Surrogate-model predictions

{"compound": "orthorhombic CaTi2O4(010)/tetragonal Ta2Si(101) stack", "method": "estimated r2SCAN+rVV10", "ideal work of separation (W_sep) [J/m^2]": 2.48}